Values estimated by a neural network for possibly hypothetical materials (not first-principles results)

We ran ML-r²SCAN on orthorhombic YCu4Ge2 in Cmmm, No. 65 and found that its reflectance (λ = 550 nm) is 50.2 %.